Machine-learning estimates, not calculations

Si on Al's site next to Sn on Al's site in zinc-blende AlAs (F-43m) was studied in ML-HSE06 hybrid DFT, where its binding energy (positive if they attract) (Si_Al(+1) + Sn_Al(+1) + e⁻ → Si_Al–Sn_Al(+1)) equals -0.21 eV.